Approximate values from a learned model for real and hypothetical materials (not simulated directly)

ML-r2SCAN+rVV10 run on Ac1 Br2 Ce1 O2 (space group P4mm) finished: electron band mass = 4 m_e
ML-r2SCAN run on K4P2Se6·4H2O (space group P21/c) finished: electron band mass = 0.6 m_e
ML-r2SCAN+U+rVV10 run on Br4 Co1 Na1 Tl1 (space group P21/m) finished: electron band mass = 21 m_e
ML-r2SCAN+rVV10 run on Cd2 In6 S9 Se2 (space group P-3m1) finished: electron band mass = 0.16 m_e
ML-r2SCAN+rVV10 run on Ba2 Pt1 S1 (space group R3m) finished: electron band mass = 0.6 m_e
ML-r2SCAN run on Ag3 C6 Cd1 Cs1 N6 (space group P-1) finished: electron band mass = 1.0 m_e
ML-r2SCAN+rVV10 run on O7 Si1 Ta2 (space group Cccm) finished: electron band mass = 0.9 m_e
ML-r2SCAN+rVV10 run on C2 Cl1 Sc3 (space group P-3m1) finished: electron band mass = 0.4 m_e
ML-r2SCAN run on Hf1 O6 Sn2 (space group P4122) finished: electron band mass = 0.4 m_e
ML-r2SCAN+rVV10 run on Br3 Fr2 K1 (space group P-3m1) finished: electron band mass = 0.4 m_e
ML-r2SCAN run on Co1 O32 Se8 Te7 (space group P1) finished: electron band mass = 11 m_e
ML-r2SCAN+rVV10 run on Cl6 In1 Na3 (space group P-31c) finished: electron band mass = 0.9 m_e
ML-r2SCAN run on Al4 F24 K1 Na11 (space group P1) finished: electron band mass = 0.6 m_e
ML-r2SCAN+rVV10 run on C13H8CuN7S (space group P21/m) finished: electron band mass = 4 m_e
ML-r2SCAN+rVV10 run on C23H27Sb3O3S (space group P1) finished: electron band mass = 5 m_e
ML-r2SCAN+rVV10 run on As2 Mn1 S6 (space group C2) finished: electron band mass = 1.8 m_e
ML-r2SCAN+U+rVV10 run on Au1 Br8 Tl2 (space group C2/m) finished: electron band mass = 2.3 m_e
ML-HSE06 with spin-orbit coupling where it matters, over all directions run on Ga1 In1 O5 Zn2 (space group R3m), carriers: electrons finished: electron band mass = 0.26 m_e
ML-r2SCAN run on C10H16N2O4 (space group P21) finished: electron band mass = 7 m_e
ML-r2SCAN run on NaAlSiSe4 (space group I-4) finished: electron band mass = 0.8 m_e
ML-r2SCAN run on C6H12N2O8 (space group P21/c) finished: electron band mass = 6 m_e
ML-r2SCAN+rVV10 run on B1 Na3 P2 (space group C2/c) finished: electron band mass = 0.9 m_e
ML-r2SCAN run on SrSc2SiO6 (space group P212121) finished: electron band mass = 6 m_e
ML-r2SCAN+rVV10 run on B8 H6 O4 (space group P21/c) finished: electron band mass = 3 m_e